Estimates only: a machine-learned model predicted what each named method would give, and no value below is a calculation or measurement. Some random noise has been added.

[surrogate HSE] The trapping energy (energy released when the neutral cluster binds one more neutral interstitial) for an interstitial boron atom trapped by a cluster of two Al substituted next to a vacancy in diamond cubic Si (Fd3̄m) is 5.6 eV.
The surrogate HSE data give the interstitial trapping energy for one palladium atom in an interstitial position trapped by the N3V complex in Si (remark: all defects neutral) as 1.8 eV.
If you need the incremental interstitial binding energy for the complex formed when an extra vanadium atom between lattice sites joins a vacancy with one Al on neighbouring lattice sites in Si-I (remark: all defects neutral), surrogate HSE gives 2.38 eV.
With exchange and correlation described by surrogate HSE, the Eb for neutral defects (energy released on pairing) for Cr on Ge's site next to interstitial Al in zinc-blende SiGe (F-43m, an ordered alloy) is 2.5 eV.
Modelling a Nb_Si-Pdᵢ pair in zinc-blende SiGe (No. 216, alloy with ordered site occupancy) with surrogate HSE, one finds that the pairing energy (energy cost of separating the pair) for neutral pair from neutral constituents is 0.6 eV.
Our surrogate HSE estimate of the binding energy for neutral pair from neutral constituents (energy cost of separating the pair) for the Au_i-Re_Ge associate in zincblende SiGe (ordered alloy structure) is 1.2 eV.
System: a pair made of a substitutional Te dopant and a substitutional Mg dopant in Ge (germanium); functional: surrogate HSE; pairing energy for neutral defects (positive = bound): 2.36 eV.
Based on surrogate HSE, the binding energy (isolated defects minus complex) for neutral pair from neutral constituents for the (As_Ge + Au_Ge) complex in diamond-cubic germanium (Fd-3m, no. 227) is estimated at 1.19 eV.
In the surrogate HSE description of silicon-I containing a single gold interstitial attached to the dopant-decorated vacancy Ge2V, the incremental binding energy (separate cluster and interstitial minus the combined complex, all neutral) is 5.50 eV.
The full dissociation energy (cost of separating the cluster into a vacancy and individual dopants, all neutral) that surrogate HSE assigns to the vacancy-dopant cluster Sn3BiV in diamond-cubic germanium is about 3.1 eV.
Applied to the Re_Ge-Pd_Si complex in zinc-blende SiGe (long-range-ordered alloy), surrogate HSE gives the binding energy E_b (isolated defects minus complex) for neutral pair from neutral constituents as about 0.6 eV.
